ML estimates for possibly hypothetical materials (not first-principles results).

When Rb2S (I-42d, no. 122) is calculated with ML-HSE06, the estimated band gap is 3.01 eV.